Estimates, from a fitted model

# ML-estimated ΔH_f [eV/atom]; ML-estimated room-temperature thermal conductivity [W/(m K)]; ML-estimated volume per atom [Å³]
BiZr₂ = -0.55 8.6 23
CsIF₂ = -1.98 0.69 26
rhombohedral Br₂O (R-3m, no. 166) = 0.00 1.77 25
Os₂Tm = -0.33 10.7 17.5
Cd₂N = 0.27 8.9 16.5
orthorhombic Co₂S₃ (Pbcn, no. 60) = -0.51 7.2 14.5
P₃Au₅ = -0.03 13.3 18.4
Bi₉Br₂ = -0.21 0.52 35